Estimates, from a fitted model

For each compound: ML-estimated forbidden gap [eV]; ML-estimated static dielectric constant; ML-estimated atomic volume Ω [Å³]; ML-estimated elastic modulus [GPa]
P2S5 is 3.08 6.1 25 21.1
Ba3CaTiO6 is 3.70 20.3 16.4 129
Ca0.35Mg2.65SbN is 1.12 20.3 17.6 136
Ca5Sc3O9F is 5.72 18.3 13.0 175
Sn0.9Co0.1S2 is 1.81 14.1 22 54
Al0.64In0.1287Ge0.0013Ga0.23N is 4.16 10.0 11.3 268
Nd3Cr3WSe11 is 0.58 19.7 22 92
Tl1.8Cu0.2SnAs2S6 is 1.55 26.1 25 31.2
Cs2Ni2PdBr2Cl6 is 1.87 5.6 27 20.4
GaOF is 6.11 9.3 10.8 181
Sr3CuGaO6 is 1.84 11.9 13.7 139
NdMgCuS3 is 2.26 16.2 19.6 93
Cd0.5In2.22Ga0.03Ag0.25Te4 is 0.77 13.5 34 36.0
Mg0.58Fe0.42GeO3 is 2.96 9.0 11.1 151
CsYHgS3 is 3.17 13.4 28 46.5
BaYAgTe2Se [Cmcm] is 1.59 14.9 30 59
BN0.96As0.04 [P6_3mc] is 5.35 6.7 7.3 531
CrC2O6 [C2/c] is 2.68 6.3 11.7 62
Li3Ta0.96Nb0.04O4 is 4.71 16.0 9.4 151
Lu0.99Ce0.01PO4 is 8.74 8.2 11.5 185
Sb2Te1.76S1.24 is 0.53 177 29 44.2
SnSiSe3 is 1.87 15.8 26 32.7
Ga0.7Sb1.3Se0.03 is 0.62 23.6 28 68
K0.9Tl0.1AsSe2 is 1.80 14.1 30 22.4